Estimates, from a fitted model

Each compound, then its ML-estimated θ_D [K]
BiTi is 218
Zr2Al0.05Sb0.95C is 398
Cu3Mn4O12P is 541
ClCrNa3O4 is 320
Ge3NiSr [#107] is 321
Sb2Tl is 133
CsCuC3N3 [Fm-3m] is 180
Co2VZn20 is 321
BiNiZr is 258
AuHoNi4 is 326
Sr2MgTe0.15W0.85O6 is 454
Sn2Yb is 205
HfPr3Sn5 [#193] is 229
Mg4P6Sb7 is 265
Ag4Bi2NaO9 is 227
GaTiV is 422
Au0.64Pd0.36Te2 is 179
Pb0.8Sn0.2Se0.9Te0.1 [#225] is 180
Rh0.8Ir0.2 is 465
F5K3S2Tb2 is 328
GaGe3Zr5 is 390
Bi4Cd is 101
Ti0.79In0.21 is 363
Ca2Si17 [#166] is 541